Estimated by a model fitted to DFT

Compound; Space group; System; Theory; Remark; Result
MgO; Fm-3m; nearest-neighbor pair of a Ti atom occupying a Mg site and Cl substituting for O; ML-estimated HSE06; shallow levels aren't counted; +3/+2 transition level relative to the CBM (downward) 4.02 eV
β-Ga2O3; -; 1NN complex of Lu occupying one Ga site with a single Ga vacancy; surrogate HSE06; -; binding energy (positive if they attract) (Lu_Ga(0) + v_Ga(+1) → Lu_Ga–v_Ga(+1)) 0.01 eV
wurtzite BeO; -; C_O-Cl_i pair; ML-predicted HSE06; -; binding energy with the Fermi level at mid-gap 4.5 eV
bixbyite Y2O3; -; C interstitial paired with an O_i interstitial; ML-predicted HSE06; -; binding energy for E_F pinned at mid-gap 2.3 eV